K5TaO5 (C2/c) / ML-DFT-HSE06 / electronic permittivity 2.57
Ca3Fe2(WO3)6 (R-3c) / ML-r²SCAN+U and HSE06 / electronic permittivity 5.30
La2BAlO6 (P21/c) / ML-r²SCAN+U and HSE06 / electronic permittivity 4.10
Er2TeS2 (Immm) / ML-r²SCAN and r²SCAN+rVV10 / electronic permittivity 6.20
CaZrW2O9 (P1) / ML-DFT-r2SCAN / electronic permittivity 4.41
K2CaThSe4 (P2/m) / ML-DFT-r2SCAN / electronic permittivity by r2SCAN 4.73
SrNiCr2O8 (C2/c) / ML-DFT-HSE06 / electronic permittivity 3.74
ZrH2Te (Cm) / ML-DFT-r2SCAN / electronic permittivity 17.3
FeNbF6 (P-1) / ML-r²SCAN+U and HSE06 / electronic permittivity 2.38
Si9As8Ir2Pt (C2/m) / ML-DFT-HSE06 / electronic permittivity 14.9
SmAlO3 perovskite / ML-DFT-r2SCAN / electronic permittivity 4.08
KSrCrCl6 (C2/m) / ML-DFT-HSE06 / electronic permittivity 2.72